Machine-learning estimates, not calculations

Crystal & Theory & Remark & Work of separation [J/m2] \\
\hline
hexagonal MgTe(10-10)/low-BaSi2O5(100) junction & ML-r2SCAN+rVV10 & - & 0.8 \\
orthorhombic ScGe2(010)/tetragonal CuMnAs(100) junction & ML-r2SCAN+rVV10 & - & 2.2 \\
α-Ti3SiC2(0001)/cubic AlAs(111)B junction & ML-r2SCAN+rVV10 & this method failed a lab check: work of separation & 3.5 \\
trigonal Ta2C(0001)/monoclinic Ca3V2O8(11-2) junction & ML-r2SCAN+rVV10 & this method failed a lab check: work of separation & 2.3 \\